# Approximate values from a learned model for known or invented materials

compound; symmetry; case; functional; defect formation energy [eV]
Zn3Zr3N; #227; neutral Zn vacancy defect, Zn-rich; ML-r²SCAN; 2.23
PdRb2O2; #71; neutral O vacancy defect, O-rich; ML-r²SCAN; 3.28
Lu3Hf2N4; P-3m1; neutral N vacancy, N-rich; ML-r²SCAN; 4.35
Co3Mg2O8; #12; neutral O vacancy defect, O-rich; ML-r²SCAN; 1.90
MnLaB3O7; #67; neutral O vacancy defect, O-rich; ML-r2SCANh; 6.39
CsKPtH2; R3m; neutral K vacancy, K-rich; ML-r2SCAN+rVV10; 2.09
HfSiO4; #13; neutral O vacancy defect, O-rich; ML-r²SCAN; 6.34
defect chalcopyrite Ga2MnS4; -; neutral S vacancy defect, S-rich; ML-r²SCAN; 3.01